Learned estimates of DFT results (not calculations):

Formula  Symmetry  Functional  Estimated band gap [eV]
Mg11Hg4ZnTe16  I-42m  ML-HSEsol  1.99